1. monoclinic AgGa$_3$As$_2$Se$_2$ (Cc), Cr incorporated on the Ga sublattice (Cr$_{\mathrm{Ga}}$): ML-HSE06 (remark: further charges may be stable) ε(-/0) − E$_v$ 0.5 eV
2. rhombohedral Mg$_2$P$_2$Se$_6$ (R$\bar{3}$), B incorporated on the Se sublattice (B$_{\mathrm{Se}}$): ML-DD-RSH-CAM (remark: further charges may be stable) ε(-/0) − E$_v$ 1.7 eV
3. CaFe2O4-type SrY$_2$O$_4$, Mg incorporated on the Y sublattice (Mg$_{\mathrm{Y}}$): ML-r²SCAN with HSE06 band edges (remark: further charges may be stable) ε(-/0) − E$_v$ 1.1 eV
4. orthorhombic IrS$_2$ (Pnma), P incorporated on the S sublattice (P$_{\mathrm{S}}$): ML-r²SCAN with HSE06 band edges (remark: further charges may be stable) ε(-/0) − E$_v$ 0.0 eV